Predictions of a model fitted to DFT for materials that may not exist:

Task: estimate the ML-r2SCAN shifted to the HSE06 gap result for monoclinic GaWO4F (space group C2/m).
Answer: Abbe number 40.5

Q: What does ML-r2SCAN+rVV10 shifted to the HSE06 gap give for triclinic C13H11BF2P2O (space group P-1)?
A: The Abbe number is 20.0.